The (0 0 1) facet of Ca2IrFe7Zn2 (Pmmm) was studied in ML-r2SCAN, where its surface energy equals 1.3 J m⁻².